Surrogate-model predictions

* Zn0.875Cd0.125O/Ga0.125Al0.875N heterojunction, strained to In0.0625Al0.6875Ga0.25N (0001): ML-HSE06 + spin-orbit coupling estimated bandgap of Al0.875Ga0.125N 4.8 eV